Predictions of a model fitted to DFT for known or invented materials.

When Ti3MgTe [No. 221] is calculated with ML-DFT-r2SCAN, the highest phonon frequency is 314 cm-1.